Surrogate-model predictions

[surrogate r2SCAN+rVV10] PtCoO2(0001) on PrMg2(111): work of separation = 5.3 J/m²
[surrogate r2SCAN+rVV10] Ni3P(100) on BaHCl(001) (remark: this method failed a lab check: work of separation): work of separation = 0.8 J/m²
[surrogate r2SCAN+rVV10] Fm-3m ThN(100) on Fm-3m ZrB12(110): work of separation = 3 J/m²
[surrogate r2SCAN+rVV10] P63/mmc Zn(0001) on P-6m2 ZrTe(10-10): work of separation = 0.6 J/m²
[surrogate r2SCAN+rVV10] Pa-3 MgTe2(100) on P41212 SiO2(001): work of separation = 1.8 J/m²
[surrogate r2SCAN+rVV10] CoAl(110) on BaO-ended BaTiO3(001) (cubic perovskite structure) (remark: this method failed a lab check: a work of adhesion's change between two substrates): work of separation = 0.8 J/m²
[surrogate r2SCAN+rVV10] MoSi2(110) on LiZn(111): work of separation = 1.9 J/m²
[surrogate r2SCAN+rVV10] Im-3m Mo(110) on Fm-3m Co(111): work of separation = 5.2 J/m²
[surrogate r2SCAN+rVV10] tetragonal YSi2(103) on CsCuO(110) (remark: this method failed a lab check: work of separation): work of separation = 0.3 J/m²
[surrogate r2SCAN+rVV10] Os(0001) on PbF2(111) (fluorite structure) (remark: this method failed a lab check: a work of adhesion's change between two substrates): work of separation = 1 J/m²
[surrogate r2SCAN+rVV10] PtSb(10-10) on AlF3(11-20) (remark: this method failed a lab check: work of separation): work of separation = 0.3 J/m²
[surrogate r2SCAN+rVV10] FeCo(110) on TiS2(0001) (remark: this method failed a lab check: work of separation): work of separation = 2 J/m²